Estimates for ideal, clean interfaces

crystal	theory	remark	work of separation W<sub>sep</sub> [J/m^2]
nickel monoaluminide (110)/strontium molybdate (001) (scheelite type) stack	surrogate r²SCAN+rVV10	this method failed a lab check: a work of adhesion's change between two substrates	0.56
strontium zirconate (001) [Pnma]/sodium chloride (100) [Fm-3m]	surrogate r²SCAN+rVV10	-	0.5
P-6m2 ZrTe(11-20) on Pm-3m TmIn3(111)	surrogate r²SCAN+rVV10	-	1.48
ditantalum boride (211) [I4/mcm]/scandium trialuminide (110) [Pm-3m]	surrogate r²SCAN+rVV10	-	3.38